Machine-learning estimates for materials that may not exist (not first-principles results).

formula	method	remark	work of separation (WoS) [J/m²]
Ni (111) on a C (110) (diamond type) substrate	ML-r2SCAN+rVV10	this method failed a lab check	4.92
V (110) on a CrB-structured TaB (111) substrate	ML-r2SCAN+rVV10	this method failed a lab check	5.26